{"compound": "Ra15Ca5Te8S12", "space_group": "C2/m", "method": "ML-PBE0, of the electrons alone, at long wavelengths", "birefringence": 0.025}
{"compound": "Sr2W3O10", "space_group": "C2/m", "method": "ML-r2SCAN+U and HSE06", "birefringence": 0.370}